Values estimated by a neural network (not first-principles results).

| formula | functional | band offset VBM(SrSb2O6) − VBM(Ga2O3) [eV] |
|---|---|---|
| P-31m SrSb2O6(11-20) on C2/m Ga2O3(100) | ML-r2SCAN+rVV10 with HSE06 band edges | -0.51 |